Estimates for ideal, clean interfaces

{"formula": "CoSi2(110) covered by Hf3Si2(100)", "xc": "surrogate r2SCAN+rVV10", "work of separation [J/m²]": 3.94}